Estimated by a model fitted to DFT

compound  system  method  complex binding energy, Nb_Hf(0) + Sr_Hf(-2) → Nb_Hf–Sr_Hf(-2) [eV]
polar orthorhombic HfO2  Nb on Hf's site next to Sr on Hf's site  estimated HSE06  0.21